Throughout this document, values are a machine-learned model's estimates of what the named functional would produce, not calculations or measurements. Some random noise has been added.

Question: For one Cr atom in an interstitial position paired with a single Ta interstitial at nearest-neighbour distance in In0.5Ga0.5As, with In and Ga in alternate (001) planes (the real alloy is mostly random), what is the binding energy (cost of moving the two defects far apart, all species neutral) in ML-estimated HSE06? Answer: about 2.1 eV.
As for the Al_i defect directly beside a single Be atom replacing Ga in zinc-blende GaP, the association energy (energy released on pairing, with all species neutral) with ML-estimated HSE06 comes out at 2.6 eV.
In the case of the first-neighbour pair formed by one Ti atom in place of a host Sn atom and an interstitial Mn atom in SnO, the pair binding energy (energy of the isolated neutral defects minus that of the neutral pair) from ML-estimated HSE06 is 0.2 eV.
System: the first-neighbour pair formed by an added Cl atom on top of the layer and the B adatom in monolayer MoSe2; functional: ML-estimated HSE06; binding energy (neutral pair relative to its separate neutral parts, positive if bound): 2.5 eV.
Property: pair binding energy; system: the nearest-neighbour pair of the S_N substitutional defect and Au on the Al sublattice in AlN (P63mc) (remark: all defects neutral); ML-estimated HSE06 value: about 4.9 eV.
The ML-estimated HSE06 number for the pair binding energy of the H_O substitutional defect and a single Mn interstitial in adjacent positions in the monoclinic ZrO2 lattice (remark: all defects neutral) is 2.8 eV.
The ML-estimated HSE06 prediction for the neutral-state binding energy of interstitial Na as a nearest neighbour of Br substituting for As in zinc-blende GaAs is 0.1 eV.
The binding energy (cost of moving the two defects far apart, all species neutral) that ML-estimated HSE06 assigns to the first-neighbour pair formed by interstitial Na and an extra Co atom between lattice sites in tetragonal SrTiO3 is 0.5 eV.
For a system consisting of the 1NN complex of a single Cr interstitial with Si occupying one O site in bixbyite Sc2O3, the ML-estimated HSE06 defect binding energy (pair and separate parts all uncharged, positive means bound) is 4.09 eV.
If you need the pair binding strength (energy by which the neutral pair lies below its separate neutral constituents) for the nearest-neighbour pair of a single Sc interstitial and one N atom in place of a host O atom in wurtzite BeO, ML-estimated HSE06 gives 7.48 eV.
The neutral-state binding energy for a defect pair in monolayer MoTe2 with the N_Mo substitutional defect next to the S-on-Mo substitution, according to ML-estimated HSE06, is 1.1 eV.
Question: For an interstitial Ru atom trapped at a vacant N site in Si2N2O (Cmc21), what is the neutral complex binding energy in ML-estimated HSE06? Answer: 5.84 eV.
System: the 1NN complex of P substituting for O with the As_O substitutional defect in HfSiO4 (I41/amd); functional: ML-estimated HSE06; neutral binding energy (referenced to the two isolated neutral defects, positive if pairing is favoured): 1.2 eV.
For Zr occupying one W site immediately neighbouring an interstitial Mo atom in WS2 (P63/mmc), the binding energy (separated minus paired, all defects neutral) expected from ML-estimated HSE06 is 1.62 eV.
